# Surrogate-model predictions

We ran ML-r2SCAN on tetragonal Ni2CuSb (I4/mmm, #139) and found that its ratio of bulk modulus to shear modulus is 4.43.
We ran ML-r2SCAN on hexagonal AgSbF6 (P-6, #174) and found that its ratio of bulk modulus to shear modulus is 3.45.